Surrogate-model predictions

With ML-predicted HSE06 hybrid DFT, we obtain for the Vac_Si-Ni_i complex in silicon (remark: shallow levels aren't counted) a charge-state transition level (+/0) referenced to the VBM of 0.11 eV. With ML-estimated HSE06 hybrid DFT, we obtain for the Al_Zr-P_O complex in monoclinic zirconia [P21/c] (remark: shallow levels aren't counted) a charge-state transition level (2+/2-) referenced to the VBM of 3.06 eV. Calculations on Ge on Zr's site next to W on Hf's site in HfZrO4 [Pc] (an ordered alloy) with ML-predicted HSE06 hybrid DFT (remark: shallow levels aren't counted) yield a charge-state transition level (+/0) referenced to the VBM of 3.57 eV. Calculations on La on Al's site next to Sc on Al's site in alpha-Al2O3 [R-3c] with surrogate HSE06 hybrid DFT (remark: shallow levels aren't counted) yield a charge-state transition level (+/0) referenced to the VBM of 0.94 eV. With ML-HSE06 hybrid DFT, we obtain for Ga on P's site next to Ge on In's site in zinc-blende InP [F-43m] (remark: shallow levels aren't counted) a charge-state transition level (+/0) referenced to the VBM of 0.51 eV. With surrogate HSE06 hybrid DFT, we obtain for Sn on Si's site next to interstitial Cr in α-quartz SiO2 [P3221] (remark: shallow levels aren't counted) a charge-state transition level (0/-) referenced to the VBM of 6.7 eV. Calculations on the Se_O-Y_La complex in rhombohedral lanthanum aluminate with surrogate HSE06 hybrid DFT (remark: shallow levels aren't counted) yield a charge-state transition level (4+/2+) referenced to the VBM of 0.7 eV. Calculations on the As_Si-In_C complex in 4H-silicon carbide [P63mc] with ML-predicted HSE06 hybrid DFT (remark: shallow levels aren't counted) yield a charge-state transition level (2+/+) referenced to the VBM of 0.46 eV. With ML-estimated HSE06 hybrid DFT, we obtain for the C_Zn-Co_i complex in zinc telluride (remark: shallow levels aren't counted) a charge-state transition level (+/-) referenced to the VBM of 1.41 eV. Calculations on F on O's site next to interstitial Li in rutile TiO2 [P42/mnm] with ML-HSE06 hybrid DFT (remark: shallow levels aren't counted) yield a charge-state transition level (2+/+) referenced to the VBM of 3.14 eV. Calculations on the Mn_Al-Cr_i complex in aluminum nitride with ML-predicted HSE06 hybrid DFT (remark: shallow levels aren't counted) yield a charge-state transition level (+/0) referenced to the VBM of 2.4 eV. Calculations on the Vac_S-O_i complex in zinc blende ZnS [F-43m] with ML-predicted HSE06 hybrid DFT (remark: shallow levels aren't counted) yield a charge-state transition level (0/2-) referenced to the VBM of 2.57 eV. Calculations on C on Se's site next to In on W's site in 2H-WSe2 [P63/mmc] with ML-predicted HSE06 hybrid DFT (remark: shallow levels aren't counted) yield a charge-state transition level (0/-) referenced to the VBM of 0.3 eV. Calculations on the Ga_Si-O_N complex in sinoite (disilicon dinitride oxide) with ML-predicted HSE06 hybrid DFT (remark: shallow levels aren't counted) yield a charge-state transition level (0/2-) referenced to the VBM of 5.4 eV. Calculations on the P_Ga-Fe_i complex in gallium phosphide with surrogate HSE06 hybrid DFT (remark: shallow levels aren't counted) yield a charge-state transition level (2+/+) referenced to the VBM of 0.82 eV. With estimated HSE06 hybrid DFT, we obtain for La on Hf's site next to Te on O's site in HfO2 [Pca21] (remark: shallow levels aren't counted) a charge-state transition level (3+/+) referenced to the VBM of 1.41 eV. Calculations on the O_As-Cr_i complex in gallium arsenide with ML-HSE06 hybrid DFT (remark: shallow levels aren't counted) yield a charge-state transition level (+/0) referenced to the VBM of 0.72 eV. Calculations on the Al_In-Sr_In complex in bixbyite indium oxide [Ia-3] with surrogate HSE06 hybrid DFT (remark: shallow levels aren't counted) yield a charge-state transition level (+/0) referenced to the VBM of 0.51 eV. With ML-estimated HSE06 hybrid DFT, we obtain for the Na_Ga-Ga_i complex in gallium nitride (remark: shallow levels aren't counted) a charge-state transition level (2+/+) referenced to the VBM of 0.1 eV. Calculations on the C_O-Li_i complex in zinc oxide with surrogate HSE06 hybrid DFT (remark: shallow levels aren't counted) yield a charge-state transition level (5+/3+) referenced to the VBM of 0.07 eV. With ML-HSE06 hybrid DFT, we obtain for As on O's site next to Sc on Ge's site in rutile GeO2 [P42/mnm] (remark: shallow levels aren't counted) a charge-state transition level (0/-) referenced to the VBM of 2.16 eV. With estimated HSE06 hybrid DFT, we obtain for Fe on Si's site next to N on O's site in ZrSiO4 [I41/amd] (remark: shallow levels aren't counted) a charge-state transition level (-/2-) referenced to the VBM of 3.47 eV. With ML-predicted HSE06 hybrid DFT, we obtain for the Cu_Ga-Ni_i complex in β-gallium oxide (remark: shallow levels aren't counted) a charge-state transition level (2+/+) referenced to the VBM of 0.83 eV. With surrogate HSE06 hybrid DFT, we obtain for Sr on Ga's site next to Sr on Ga's site in InGaZnO4 [P2/m] (an ordered alloy) (remark: shallow levels aren't counted) a charge-state transition level (+/0) referenced to the VBM of 0.58 eV. Calculations on the As_N-Mn_B complex in boron nitride [F-43m] with surrogate HSE06 hybrid DFT (remark: shallow levels aren't counted) yield a charge-state transition level (0/-) referenced to the VBM of 3.55 eV. Calculations on the Y_Be-Vac_O complex in wurtzite beryllium oxide [P63mc] with ML-predicted HSE06 hybrid DFT (remark: shallow levels aren't counted) yield a charge-state transition level (-/2-) referenced to the VBM of 8.19 eV. With ML-predicted HSE06 hybrid DFT, we obtain for the Ca_La-F_i complex in hexagonal lanthanum oxide [P-3m1] (remark: shallow levels aren't counted) a charge-state transition level (0/-) referenced to the VBM of 1.15 eV. Calculations on the Sn_Ca-Ti_Ca complex in alpha-calcium fluoride with surrogate HSE06 hybrid DFT (remark: shallow levels aren't counted) yield a charge-state transition level (4+/3+) referenced to the VBM of 3.5 eV. Calculations on the Re_Si-O_i complex in β-silicon nitride with ML-HSE06 hybrid DFT (remark: shallow levels aren't counted) yield a charge-state transition level (+/0) referenced to the VBM of 1.22 eV.